Estimated by a model fitted to DFT

Crystal  Space group  System  Theory  Result
GaN  P63mc  +1 state of interstitial Ag, wurtzite  ML-predicted r2SCAN  migration energy 0.76 eV
ZrO2  -  Sc_Zr bound to a nearest-neighbour Zr vacancy with charge -5, tetragonal  estimated r2SCAN  migration barrier 2.91 eV
MgO  -  +3 state of Sb on interstitial sites, rock-salt  ML-estimated r2SCAN  long-range migration barrier 2.17 eV
zinc-blende ZnSe  -  vacancy-mediated Fe_Zn (V_Zn partner), q = -3  estimated HSE06  long-range migration barrier 1.32 eV